Properties predicted by machine learning for known or invented materials (not simulated directly).

ML-TASK predicts that In4Ti3O12 in P-1 has an estimated energy band gap of 3.50 eV.